Surrogate-model predictions

Q: What does surrogate HSE06 give for an interstitial Ga atom as a nearest neighbour of Zr at a site normally held by Ga in wurtzite GaN?
A: The binding energy (positive if they attract) (Zr_Ga(+1) + Ga_i(+1) → Zr_Ga–Ga_i(+2)) is -0.03 eV.

Task: estimate the ML-predicted HSE06 result for the nearest-neighbour configuration of Re at a site normally held by Sc and a single C atom replacing O in bixbyite Sc2O3.
Answer: pair binding energy at total charge +2 1.76 eV

Task: estimate the surrogate HSE06 result for Zr at a Hf site next to a Fe interstitial in ferroelectric orthorhombic HfO2.
Answer: binding energy of the complex formed via Zr_Hf(0) + Fe_i(0) → Zr_Hf–Fe_i(0) 0.07 eV

Q: What does estimated HSE06 give for the Hf_Ge-N_Ge complex in germanium?
A: The energy gain upon Hf_Ge(0) + N_Ge(+1) → Hf_Ge–N_Ge(+1) is 1.06 eV.